Estimated by a model fitted to DFT

surrogate HSE06 predicts that a nearest-neighbor pair of a Fe interstitial and Zr substituting for Zn in zinc-blende ZnSe in F-43m has a neutral complex dissociation energy of 0.44 eV.